Estimates, from a fitted model

# ML-estimated band gap energy [eV]; ML-estimated fusion temperature [kelvin]; ML-estimated compression modulus [GPa]; ML-estimated formation energy [eV/atom]
CuC$_{2}$(BrN)$_{2}$: 2.5, 450, 12.6, 0.13
SiB$_{2.92}$Ga$_{0.08}$: 2.0, 1697, 144, -0.09
Tl2SrGe0.8Si0.2Te4: 0.9, 970, 22.0, -0.63
Tl$_{3}$SbBr$_{6}$: 2.5, 590, 16.9, -0.80
Cu$_{0.65}$Ga$_{0.615}$Si$_{0.0075}$Ge$_{0.3675}$S$_{2}$ (I-42d, #122): 2.3, 1228, 67, -0.66
Rb$_{1.92}$Cs$_{0.08}$TiBr$_{6}$: 1.7, 851, 13.7, -1.73
Tl$_{1.7}$Co$_{0.3}$Mn$_{2}$O$_{7}$: 1.6, 1377, 178, -1.47
TiSeO: 0.51, 1490, 51, -2.18
Al$_{3}$CuTe$_{5}$: 2.1, 1294, 42.3, -0.55
Rb$_{0.3}$Cs$_{0.7}$F: 9.7, 951, 26.5, -2.88
RbAlZnTe$_{3}$: 2.2, 1076, 19.4, -0.84
Au0.7Na2.3Cu4S4: 1.3, 1087, 53, -0.60
Rb2CdHg2Te4: 1.6, 909, 19.7, -0.63
ZnIn0.02Ga0.98AlS4: 3.9, 1478, 54, -1.13
Cd$_{0.01}$Mg$_{0.99}$Se: 4.6, 1815, 63, -1.51
CeIn$_{2.7}$Ga$_{0.3}$S$_{6}$: 1.5, 1377, 58, -1.19
CsCd$_{4}$Ga$_{5}$Se$_{12}$: 2.3, 1199, 31.7, -0.80
KBa$_{1.94}$Sr$_{0.06}$Nb$_{3}$O$_{10}$: 3.3, 1695, 96, -3.05
Be$_{2}$Eu$_{2}$P$_{3}$ (C2/m, #12): 0.8, 1736, 65, -1.04
S$_{0.85}$Se$_{0.15}$: 2.4, 366, 9.7, -0.02
Li$_{0.5}$Zn$_{0.7}$Ge$_{1.5}$Ga$_{0.3}$N$_{3}$ (Cmc2$_{1}$, #36): 3.3, 1678, 155, -0.47
Na$_{0.75}$Ag$_{0.25}$GaO$_{2}$: 3.4, 1398, 79, -1.98
RbCe$_{2}$CuSe$_{4}$: 1.6, 1491, 38.2, -1.76
Bi$_{2}$Te$_{2.86}$Se$_{0.14}$: 0.19, 852, 35.5, -0.17
Ag5ErSr2S6: 1.9, 1405, 60, -1.17
Al$_{1.25}$Ga$_{0.75}$O$_{3}$: 6.8, 1999, 220, -3.03
Na2P: 1.1, 1021, 29.3, -0.50
LiGe$_{1.7}$C$_{0.3}$N$_{3}$: 4.1, 1351, 108, -0.46
Hg$_{4}$ZnGa$_{2}$Se$_{0.05}$Te$_{7.95}$: 0.79, 951, 37.4, -0.31
C$_{2}$CoO$_{2}$: 3.1, 971, 39.3, -0.68
Zn$_{2}$SeS$_{0.85}$O$_{0.15}$: 2.7, 1625, 74, -0.97
Bi$_{7.949}$S$_{0.4}$Se$_{23.6}$Sn$_{2.043}$Sr$_{8.007}$: 0.64, 1202, 43.1, -1.06